Ag(111) on a Si-terminated W5Si3(110) substrate by ML-r2SCAN+rVV10 (remark: this method failed a lab check) → W_sep 2.0 J m-2